Surrogate-model predictions

Compound & Space group & System & Functional & Remark & Result \\
\hline
wurtzite BeO & P63mc, No. 186 & O self-interstitial complexed with Si replacing Be & ML-HSE06 & - & binding energy E_b (> 0 is attractive) for (Si_Be-O_i)²⁻ from Si_Be⁰ + O_i²⁻ 2.11 eV \\
wurtzite GaN & - & Fe in an interstitial position complexed with Sr replacing Ga & surrogate HSE06 & - & binding energy E_b (> 0 is attractive) for (Sr_Ga-Fe_i)⁺ from Sr_Ga⁻ + Fe_i²⁺ 1.44 eV \\
rutile SnO2 & P42/mnm & interstitial Fe next to interstitial Ni & ML-predicted HSE06 & shallow levels aren't counted & trap level E_t − E_v (3+/4+) 1.21 eV \\
monoclinic HfO2 & P21/c & Ag on Hf's site next to P on O's site & ML-estimated HSE06 & - & binding energy E_b (> 0 is attractive) for (Ag_Hf-P_O)⁶⁺ from Ag_Hf⁻ + P_O⁷⁺ 3.69 eV \\
beta-Ga2O3 & - & Cd replacing Ga complexed with C replacing O & estimated HSE06 & - & binding energy E_b (> 0 is attractive) for (C_O-Cd_Ga)⁻ from C_O⁰ + Cd_Ga⁻ -0.33 eV \\
InGaZnO4 & P2/m & Ti on In's site next to a vacancy of Zn, an ordered alloy & ML-predicted HSE06 & - & binding energy E_b (> 0 is attractive) for (Ti_In-V_Zn)⁺ from Ti_In⁺ + V_Zn⁰ 0.23 eV \\
α-SnO & P4/nmm & Mn on Sn's site next to Re on Sn's site & ML-HSE06 & - & binding energy E_b (> 0 is attractive) for (Mn_Sn-Re_Sn)⁰ from Mn_Sn⁻ + Re_Sn⁺ 0.6 eV \\
B1 MgO & - & Ti replacing Mg complexed with Re replacing Mg & ML-estimated HSE06 & - & binding energy E_b (> 0 is attractive) for neutral defects 0.55 eV \\
4H-SiC & - & O replacing C complexed with Ag replacing Si & ML-predicted HSE06 & - & binding energy E_b (> 0 is attractive) for (Ag_Si-O_C)⁻ from Ag_Si²⁻ + O_C⁺ 4.19 eV \\
YOF & R-3m & Au migration by the interstitial mechanism, rhombohedral, charge -1 & estimated HSE06 & - & migration barrier 1.37 eV \\
wurtzite ZnO & - & Si replacing O complexed with C replacing O & ML-predicted HSE06 & - & binding energy E_b (> 0 is attractive) for (C_O-Si_O)⁰ from C_O⁰ + Si_O⁰ 1.42 eV \\
ordered Hf0.5Zr0.5O2 & Pc, No. 7 & H in an interstitial position complexed with C replacing Hf, atomically ordered alloy & ML-HSE06 & - & binding energy E_b (> 0 is attractive) for neutral defects 2.36 eV \\
alpha-quartz SiO2 & P3221, No. 154 & Be in an interstitial position complexed with B replacing Si & ML-HSE06 & - & binding energy E_b (> 0 is attractive) for neutral defects 4.23 eV \\
alpha-quartz GeO2 & P3121, No. 152 & Zr replacing Ge complexed with Sr replacing Ge & estimated HSE06 & - & binding energy E_b (> 0 is attractive) for (Sr_Ge-Zr_Ge)⁺ from Sr_Ge⁺ + Zr_Ge⁰ 0.76 eV \\
diamond cubic Si & Fd-3m & vanadium (V, which isn't a vacancy) on Si's site next to interstitial Cu & surrogate HSE06 & - & binding energy E_b (> 0 is attractive) for (vanadium_Si-Cu_i)²⁺ from vanadium_Si⁺ + Cu_i⁺ 0.03 eV \\
alpha-CaF2 & - & N in an interstitial position complexed with Re replacing Ca & surrogate HSE06 & - & binding energy E_b (> 0 is attractive) for neutral defects 3.92 eV \\
cubic diamond (C) & - & Pt at a substitutional site complexed with B at a substitutional site & surrogate HSE06 & - & binding energy E_b (> 0 is attractive) for (B_C-Pt_C)³⁻ from B_C⁻ + Pt_C²⁻ -1.55 eV \\
ceria (CeO2) & - & Al replacing Ce complexed with Al replacing Ce & surrogate HSE06 & shallow levels aren't counted & trap depth E_c − E_t (0/2+) 2.53 eV \\
HfSiO4 & I41/amd & La on Hf's site next to interstitial Fe & surrogate HSE06 & - & binding energy E_b (> 0 is attractive) for Fermi level in the middle of the gap 0.64 eV \\
rhombohedral LaAlO3 & R-3c & Cu on La's site next to F on O's site & ML-HSE06 & shallow levels aren't counted & trap level E_t − E_v (-/0) 1.56 eV \\
TiC & Fm-3m & Ni migration by the vacancy mechanism, rock-salt, on Ti's site, paired with a vacancy of Ti & ML-estimated r2SCAN & - & migration barrier 4.6 eV \\
theta-Al2O3 & C2/m & F on O's site next to Zr on Al's site & ML-HSE06 & shallow levels aren't counted & trap depth E_c − E_t (+/2+) 2.06 eV \\
zincblende ZnS & F-43m, No. 216 & interstitial vanadium diffusion, neutral & estimated r2SCAN & - & migration barrier 1.05 eV \\
w-AlN & - & Cl replacing N complexed with C replacing N & ML-estimated HSE06 & - & binding energy E_b (> 0 is attractive) for Fermi level at the conduction band minimum 0.32 eV \\